Approximate values from a learned model.

Calculations on Ca6Pd2O (P21/c) with ML-r2SCAN yield a heat of formation of -1.00 eV atom⁻¹.